Machine-learning estimates (not first-principles results)

According to ML-r²SCAN, AuRu6Y16F3 (space group No. 147) has a plasma frequency ωp of 1.39 eV.
According to ML-r²SCAN, Sc2YLa (space group No. 38) has a plasma frequency ωp of 2.18 eV.
At the ML-r²SCAN level, Ag8Mg3Ba3 (space group No. 71) shows a plasma frequency ωp of 3.64 eV.
According to ML-r²SCAN, Sc5Hf2SbAsC4 (space group No. 59) has a plasma frequency ωp of 2.65 eV.
According to ML-r²SCAN, Au2CoSc5 (space group No. 55) has a plasma frequency ωp of 1.99 eV.
At the ML-r2SCAN, from the Fermi surface level, Sn6Co4Sc (space group No. 8) shows a mean plasma frequency of 2.41 eV.
According to ML-r²SCAN, Ga2AgY (space group No. 63) has a plasma frequency ωp of 4.15 eV.
According to ML-r²SCAN, Al4Ir3CoLa2 (space group No. 115) has a plasma frequency ωp of 3.15 eV.
At the ML-r²SCAN level, GeCu2Zn4 (space group I4/mmm) shows a plasma frequency ωp of 6.25 eV.
According to ML-r2SCAN+rVV10, Hg3Y2Na2 (space group No. 99) has a plasma frequency ωp of 3.57 eV.
At the ML-r²SCAN level, AgSc3Ba (space group No. 194) shows a plasma frequency ωp of 1.84 eV.
According to ML-r2SCAN, from the Fermi surface, OCoGa3 (space group P-1) has a mean plasma frequency of 2.26 eV.